Within ML-r2SCAN+rVV10 shifted to the HSE06 gap, Li9Ca2Mn4Bi7 [P-3c1] is found to have a predicted onset above band gap of 0.378 eV.
Chlorine at the selenium position in CoSe [F-43m] was studied in ML-r2SCAN+rVV10 with HSE06 band edges (remark: further charges may be stable), where its transition level below conduction band (+1/0) equals 0.49 eV.
Within ML-DFT (r2SCAN), Au5CdSi [Cmcm] is found to have an elastic constant (C12) of 108 GPa.
Hf2Fe [I4/mcm] was studied in ML-DFT (r2SCAN), where its elastic constant (C33) equals 175 GPa.